cubic scandium oxide (110)/tetragonal strontium molybdate (001) | ML-r2SCAN+rVV10 (remark: this method failed a lab check) | separation work: 1.15 J/m2
tetragonal calcium molybdate (101)/monoclinic Zn3Mo2O9(001) | ML-r2SCAN+rVV10 (remark: this method failed a lab check) | separation work: 0.89 J/m2
trigonal MgBe2N2(10-11)/hexagonal potassium phosphide (0001) | ML-r2SCAN+rVV10 (remark: this method failed a lab check) | separation work: 0.27 J/m2
tetragonal thorium oxyselenide (001)/cubic zinc selenide (100), coincidence cell 2 | ML-r2SCAN+rVV10 (remark: this method failed a lab check) | separation work: 0.67 J/m2
trigonal ThCu2P2(0001)/orthorhombic tetraindium triselenide (100) | ML-r2SCAN+rVV10 (remark: this method failed a lab check) | separation work: 0.73 J/m2
P-421m BaSe3(001) on F-43m LiZnN(100) | ML-r2SCAN+rVV10 (remark: this method failed a lab check) | separation work: 1.22 J/m2
D8m pentatungsten trisilicide (110)/rhombohedral NaScO2(10-14) | ML-r2SCAN+rVV10 (remark: this method failed a lab check) | separation work: 1.37 J/m2
monoclinic Hf2Te(001)/trigonal BaMg2As2(0001) | ML-r2SCAN+rVV10 (remark: this method failed a lab check) | separation work: 0.79 J/m2